Estimates for ideal, clean interfaces

{"compound": "HfO2 (101) [P42/nmc] on top of InSe (0001) [R3m]", "method": "ML-predicted r2SCAN+rVV10", "work of separation W_sep [J/m²]": 0.33}
{"compound": "P4/mmm NbIr(101) on P42/mnm SnO2(101)", "method": "ML-predicted r2SCAN+rVV10", "remark": "this method failed a lab check: work of separation", "work of separation W_sep [J/m²]": 3.41}
{"compound": "KSmS2 (10-14) [R-3m] on top of SrMg2As2 (10-11) [P-3m1]", "method": "ML-predicted r2SCAN+rVV10", "work of separation W_sep [J/m²]": 0.65}
{"compound": "CoSi (110) [P213] on top of BiInO3 (010) [Pna21]", "method": "ML-predicted r2SCAN+rVV10", "remark": "this method failed a lab check: work of separation", "work of separation W_sep [J/m²]": 2.04}
{"compound": "Zr2Si (001) [I4/mcm] on top of In (110) [I4/mmm]", "method": "ML-predicted r2SCAN+rVV10", "work of separation W_sep [J/m²]": 2.6}
{"compound": "BeS (110) [F-43m] on top of Sm2O2S (0001) [P-3m1]", "method": "ML-predicted r2SCAN+rVV10", "work of separation W_sep [J/m²]": 1.07}
{"compound": "Cu3Au (100) [Pm-3m] on top of YSi2 (001) [I41/amd]", "method": "ML-predicted r2SCAN+rVV10", "work of separation W_sep [J/m²]": 2.92}
{"compound": "CoPt (101) [P4/mmm] on top of TaS3 (10-2) [P21/m]", "method": "ML-predicted r2SCAN+rVV10", "work of separation W_sep [J/m²]": 1.15}
{"compound": "Hf2Ge (211) [I4/mcm] on top of ScSi (010) [Cmcm]", "method": "ML-predicted r2SCAN+rVV10", "work of separation W_sep [J/m²]": 2.8}
{"compound": "Al3Sc (111)/Si-terminated Mo5Si3 (110) interface", "method": "ML-predicted r2SCAN+rVV10", "remark": "this method has passed no lab check, and failed one on pairs that react", "work of separation W_sep [J/m²]": 2.42}
{"compound": "HfO2 (100) [Pca21] on top of InTaO4 (010) [P2/c]", "method": "ML-predicted r2SCAN+rVV10", "work of separation W_sep [J/m²]": 2.69}
{"compound": "CoCr2O4 (111) [Fd-3m] on top of BiTaO4 (010) [Pnna]", "method": "ML-predicted r2SCAN+rVV10", "work of separation W_sep [J/m²]": 1.32}